{"compound": "Al1 Bi1 O7 Sn2", "space_group": "Imma", "method": "ML-r2SCAN meta-GGA", "elastic constant (C12) [GPa]": 122}
{"compound": "Co19 O32 Zn5", "space_group": "R3m", "method": "ML-r2SCAN+U shifted to the HSE06 gap", "birefringence at long wavelengths": 0.0103}
{"compound": "F3 Li1 Zn1", "space_group": "Cmc21", "method": "ML-r2SCAN+rVV10 shifted to the HSE06 gap", "estimated onset above band gap [eV]": 0.851}
{"compound": "Ag6 Ca1 Ni1", "space_group": "Amm2", "method": "ML-r2SCAN meta-GGA", "resistivity times mean free path along best axis [×10⁻¹⁶ Ω m²]": 12.2}
{"compound": "K3 Pb4 Pt4", "space_group": "I-43m", "method": "ML-r2SCAN meta-GGA", "reflectance (550 nm) [%]": 46.3}
{"compound": "Ga1 Mg1 Ni2", "space_group": "P4/mmm", "method": "ML-r2SCAN meta-GGA", "width of hyperbolic range [eV]": 0.000}
{"compound": "Ag2Sn4AsPO12", "space_group": "P2", "method": "ML-r2SCAN meta-GGA", "elastic constant (C44) [GPa]": 24.9}
{"compound": "Co1 In1 S2", "space_group": "Imm2", "method": "ML-r2SCAN meta-GGA", "Poisson ratio": 0.321}
{"compound": "Be5 Cu7 Sr1", "space_group": "Imm2", "method": "ML-r2SCAN meta-GGA", "plasmonic quality −ε1/ε2 at 633 nm": 1.14}
{"compound": "Bi2 Ca3 N2 Sr3", "space_group": "P63/mmc", "method": "ML-r2SCAN+rVV10", "Debye temperature of the mean phonon frequency [K]": 331}
{"compound": "Ag8 Al3 Ga2", "space_group": "P-4m2", "method": "ML-r2SCAN meta-GGA", "reflectance (450 nm) [%]": 70.2}
{"compound": "As2 Fr1 Na1 Sn2", "space_group": "P3m1", "method": "ML-r2SCAN+rVV10", "hole mass (along c) [m_e]": 0.155}
{"compound": "F8 Sr3 Te1", "space_group": "I4/mmm", "system": "T = 300 K", "method": "ML-r2SCAN meta-GGA", "four phonon percent of heat carrying phonons scattering": 9.7}
{"compound": "melt-quenched amorphous Si0.51Al0.38Zr0.11O0.71N0.74", "method": "ML-r2SCAN+rVV10", "remark": "a learned potential made the glass", "mean coordination of the cations": 4.33}
{"compound": "Sr2CaI6", "space_group": "C2/m", "method": "ML-r2SCAN+rVV10", "elastic constant (C12) [GPa]": 8}
{"compound": "Ho1 N3 Ni1", "space_group": "C2/m", "method": "ML-r2SCAN meta-GGA", "Debye temperature [K]": 348}